amorphous Si26Ge8Ga66
functional: ML-r2SCAN+D3
remark: a learned potential made the glass
formation energy E_f: -0.5 eV per atom

glassy As₂₆Ga₁₇P₈Ge₄₉
functional: ML-r2SCAN+rVV10
remark: a learned potential made the glass
tensile modulus: 67 GPa